{"compound": "Hg2UCl5", "space_group": "I4/mmm", "method": "ML-r²SCAN+rVV10", "imaginary dielectric function ε_2(633 nm)": 0}